# Output of a DFT surrogate for materials that may not exist

Compound	Symmetry	Theory	Remark	Result
cuprous oxide (111) (cuprite structure)/antimony(0001) interface	-	ML-r2SCAN+rVV10	this method failed a lab check	work of separation 0.77 J/m²
bilayer TaMnTe2	-	ML-r2SCAN+rVV10	this method failed a lab check	work of separation 0.355 J/m²
BeAl2S4	I-4	ML-r2SCAN and r2SCAN+rVV10	-	static permittivity 7.2
tellurium dioxide (100) (paratellurite structure)/rhodium(111) interface	-	ML-r2SCAN+rVV10 with HSE06 band edges	-	electron barrier 2.10 eV
Ra3SrY8Cu4O20	Pm	ML-r2SCAN+U	-	estimated band gap 2.04 eV
tetragonal lead chlorofluoride (001) grown on cubic strontium titanate (100)	-	ML-r2SCAN+rVV10	this method failed a lab check	work of separation 0.56 J/m²
Ca4Pd5Bi4	R-3m	ML-r2SCAN meta-GGA	-	plasma frequency 3.07 eV
Zn2VO3	Cmc2_1	ML-r2SCAN meta-GGA	without LO-TO splitting	top optical phonon 602 cm-1
melt-quenched amorphous GeAsSeS (atomic ratio Ge:As:Se:S = 8:7:19:66)	-	an ML model of a learned potential	-	density 2.67 g/cm³
amorphous Ta54Zn26Ti20 oxide	-	ML-r2SCAN+rVV10	a learned potential made the glass	Young's modulus 97 GPa
GaAs0.0625Sb0.9375/AlAs0.125Sb0.875 heterojunction, pseudomorphic on AlAs0.4375Sb0.5625(110)	-	ML-HSE06+SOC	this method failed a lab check	electron barrier from the first layer into the second 0.07 eV
BaPd3O4	Pm-3n	ML-r2SCAN meta-GGA	-	mean linear thermal expansion at 300 K 8.1 ppm/K